Calculated results with some random noise added

approximate HSE06 predicts that a nearest-neighbor pair of substitutional Si on the Hf sublattice and an Al atom occupying a Hf site in monoclinic HfO2 [P21/c] has a pair binding energy at total charge 0 of 0.44 eV.